Formula & Space group & Method & Result \\
\hline
Fe3 Ga2 Sc1 & P6/mmm & ML-DFT-r2SCAN & V/N 14.6 Å³ per atom \\
Th2CuBi2Pd & Pm-3m & ML-DFT-r2SCAN & Young's modulus E 108 GPa \\
Fd-3m NdMg2(100) on P63/mmc Cr2AlC(0001) & - & ML-r2SCAN+rVV10 & contact potential difference Φ(NdMg2) − Φ(Cr2AlC) -1.47 eV \\
Cl5 Cs3 Na2 & Immm & ML-r2SCAN+rVV10 & gap to the next-higher conduction band 0.71 eV \\
Al2 Ga1 Ir2 & Immm & ML-DFT-r2SCAN & L* value 72.7 \\
Ru2MnAl & P4/mmm & ML-DFT-r2SCAN & elastic constant C44 161.1 GPa \\
cubic CuAu3 (100)/rhombohedral NaInSe2 (01-12) interface & - & ML-r2SCAN+rVV10 & interface dipole 0.71 eV \\
Al5 Pt2 Ti1 & P4_2mc & ML-DFT-r2SCAN & elastic constant C13 105 GPa \\